- NiGe (001) with a Ta₃Al₂C (100) overlayer, lattice match 2: ML-r2SCAN+rVV10 (remark: this method failed a lab check) work of separation per unit area 3.48 J m-2
- YSi (010) with a Fe (110) overlayer: ML-r2SCAN+rVV10 (remark: this method failed a lab check) work of separation per unit area 2.65 J m-2
- TiS₂ (0001) with a Bi₂Se₃ (0001) overlayer: ML-r2SCAN+rVV10 (remark: this method failed a lab check) work of separation per unit area 0.25 J m-2
- HfGeTe₄ (010) with an In (110) overlayer: ML-r2SCAN+rVV10 (remark: this method failed a lab check) work of separation per unit area 0.40 J m-2
- TaON (100) with a Pt₃Ge (101) overlayer: ML-r2SCAN+rVV10 (remark: this method failed a lab check) work of separation per unit area 1.48 J m-2
- NbIr (101) with a LiTa₃O₈ (110) overlayer: ML-r2SCAN+rVV10 (remark: this method failed a lab check) work of separation per unit area 2.13 J m-2
- KZnF₃ (100) with a PbO (100) overlayer: ML-r2SCAN+rVV10 (remark: this method failed a lab check) work of separation per unit area 0.48 J m-2
- GaSe (0001) [P6₃/mmc] with a CsHgF₃ (100) overlayer: ML-r2SCAN+rVV10 (remark: this method failed a lab check) work of separation per unit area 0.42 J m-2
- PrSF (001) with a zinc-blende BN (110) overlayer: ML-r2SCAN+rVV10 (remark: this method failed a lab check) work of separation per unit area 0.37 J m-2
- ScAl₃N₄ (010) [wurtzite (11-20)] with a SrTiO₃ (100) overlayer: ML-r2SCAN+rVV10 (remark: this method failed a lab check) work of separation per unit area 2.68 J m-2
- BaHBr (001) with a Ni₃N (0001) overlayer: ML-r2SCAN+rVV10 (remark: this method failed a lab check) work of separation per unit area 0.76 J m-2
- TeO₂ (110) with a monoclinic ZrO₂ (111) overlayer: ML-r2SCAN+rVV10 (remark: this method failed a lab check) work of separation per unit area 0.84 J m-2
- R-3m TlErS2(0001) on F-43m GaAs(110): ML-r2SCAN+rVV10 (remark: this method failed a lab check) work of separation per unit area 0.22 J m-2
- AlN (11-20) with a BaCO₃ (001) overlayer, lattice match 2: ML-r2SCAN+rVV10 (remark: this method failed a lab check) work of separation per unit area 1.00 J m-2
- Ti₂AlN (0001) with an Ir₃Si₄ (100) overlayer: ML-r2SCAN+rVV10 (remark: this method failed a lab check) work of separation per unit area 4.63 J m-2
- Pm-3m RuAl(100) on Fd-3m Bi2Sn2O7(110): ML-r2SCAN+rVV10 (remark: this method failed a lab check) work of separation per unit area 2.08 J m-2
- Zn₃Mo₂O₉ (001) with a HfRu (100) overlayer: ML-r2SCAN+rVV10 (remark: this method failed a lab check) work of separation per unit area 3.05 J m-2
- P63/mmc Ti(0001) on P-3m1 MgI2(0001): ML-r2SCAN+rVV10 (remark: this method failed a lab check) work of separation per unit area 0.56 J m-2
- Ccce AuSn4(010) on Cmcm NiB(111): ML-r2SCAN+rVV10 (remark: this method failed a lab check) work of separation per unit area 1.69 J m-2
- F-43m GaAs(100) on Fm-3m Ir(100): ML-r2SCAN+rVV10 (remark: this method failed a lab check) work of separation per unit area 4.01 J m-2
- NiO (100) with a VH₂ (111) overlayer: ML-r2SCAN+rVV10 (remark: this method failed a lab check) work of separation per unit area 1.65 J m-2
- AlInP₂ (100) [zincblende (110)] with a WN (10-10) overlayer: ML-r2SCAN+rVV10 (remark: this method failed a lab check) work of separation per unit area 0.78 J m-2
- ZnSnP₂ (110) with a MgBr₂ (0001) overlayer: ML-r2SCAN+rVV10 (remark: this method failed a lab check) work of separation per unit area 0.20 J m-2
- Pm-3m TmAu(111) on Fd-3m Si(110), fit 3: ML-r2SCAN+rVV10 (remark: this method failed a lab check) work of separation per unit area 2.61 J m-2